Neural-network predictions for real and hypothetical materials

With ML-r2SCAN meta-GGA, we obtain for Sr₂La₂Ge₂O₉ in P2₁/c, no. 14 a B_0 of 90 GPa. With ML-r²SCAN+rVV10, we obtain for RbTl₂BiBr₆ in R3, no. 146 a B_0 of 14.4 GPa. Calculations on MgGa₃GeN₅ in C222₁, no. 20 with ML-r2SCAN meta-GGA yield a B_0 of 183 GPa. Calculations on VGa₂Tc₆Mo₃W₂ in P3m1, no. 156 with ML-r2SCAN meta-GGA yield a B_0 of 275 GPa. With ML-r2SCAN meta-GGA, we obtain for LaW₄Sb₁₂ in Im-3, no. 204 a B_0 of 97 GPa. Calculations on BaCa₈Mg₄ in I4/mmm, no. 139 with ML-r2SCAN meta-GGA yield a B_0 of 19.9 GPa. Calculations on Ta₂Co₂Au in P4/mbm, no. 127 with ML-r2SCAN meta-GGA yield a B_0 of 219 GPa. With ML-r2SCAN meta-GGA, we obtain for Sc₈Co₃NSe₃ in R-3m, no. 166 a B_0 of 85 GPa. Calculations on InNi12Sb10Se13 in P1 with ML-r²SCAN+rVV10 yield a B_0 of 96 GPa. Calculations on Fe₃HgO₆ in P2/m, no. 10 with ML-r2SCAN meta-GGA yield a B_0 of 107 GPa. Calculations on La₂ZnSi₃ in P-6m2, no. 187 with ML-r2SCAN meta-GGA yield a B_0 of 85 GPa. With ML-r2SCAN meta-GGA, we obtain for K₂P₄O₁₀(SeO₃) in P1, no. 1 a B_0 of 23.9 GPa. Calculations on ordered Tb₂Sb₀.₅As₀.₅Bi in P2/m, no. 10 with ML-r²SCAN+rVV10 yield a B_0 of 68 GPa. With ML-r2SCAN meta-GGA, we obtain for RbNi₂P₂ in Cmcm, no. 63 a B_0 of 49.4 GPa. Calculations on KTl₂RuBr₈ in P2/m, no. 10 with ML-r²SCAN+rVV10 yield a B_0 of 16.9 GPa. Calculations on Sc₂TiPtN in R-3, no. 148 with ML-r²SCAN+rVV10 yield a B_0 of 158 GPa.